β-Al1.5In0.25Ga0.25O3/β-(AlxGa1−x)2O3 (x = 0.625) heterojunction, (001) orientation, at the in-plane lattice constant of β-Al0.5Ga1.5O3 by an ML model of a dielectric-dependent hybrid + SOC (remark: this method failed a lab check) => valence band offset (first layer relative to the second layer) -0.05 eV